Surrogate-model predictions

According to ML-predicted r2SCAN+rVV10, the cubic CdS (110)/ScAlO$_3$ (100) interface has a work of separation W$_{sep}$ of 0.6 J m-2.
At the ML-predicted r2SCAN+rVV10 level, Tl (0001) on a Mo$_2$C (111) substrate (remark: this method has passed no lab check, and failed one on pairs that react) shows a work of separation W$_{sep}$ of 1.9 J m-2.
At the ML-predicted r2SCAN+rVV10 level, the Fe (100)/MgO (100) interface (remark: this method failed a lab check: work of separation) shows a work of separation W$_{sep}$ of 2.3 J m-2.
According to ML-predicted r2SCAN+rVV10, the YB$_{12}$ (111)/Ti$_3$O (10$\bar{1}$0) interface has a work of separation W$_{sep}$ of 5.3 J m-2.
According to ML-predicted r2SCAN+rVV10, the cubic TaN (100)/MoB$_2$ (10$\bar{1}$4) interface has a work of separation W$_{sep}$ of 3.2 J m-2.
According to ML-predicted r2SCAN+rVV10, the LiGa (100)/BiTi$_8$O$_7$ (010) interface has a work of separation W$_{sep}$ of 1.3 J m-2.
According to ML-predicted r2SCAN+rVV10, F-43m CuCl(110) on F-43m InAs(110) has a work of separation W$_{sep}$ of 0.5 J m-2.
At the ML-predicted r2SCAN+rVV10 level, the WC (10$\bar{1}$0)/Li (100) interface shows a work of separation W$_{sep}$ of 2.9 J m-2.
At the ML-predicted r2SCAN+rVV10 level, the Ti$_2$Se (110)/cubic ZnS (110) interface (remark: this method failed a lab check: work of separation) shows a work of separation W$_{sep}$ of 2.1 J m-2.
According to ML-predicted r2SCAN+rVV10, the SrMg (110)/Mg (0001) interface has a work of separation W$_{sep}$ of 1.2 J m-2.
According to ML-predicted r2SCAN+rVV10, the InS (010)/Ag$_2$GeS$_3$ (100) interface has a work of separation W$_{sep}$ of 0.3 J m-2.
At the ML-predicted r2SCAN+rVV10 level, Pm-3m FeCo(110) on P-3m1 La2O3(0001) (remark: this method failed a lab check: work of separation) shows a work of separation W$_{sep}$ of 1.3 J m-2.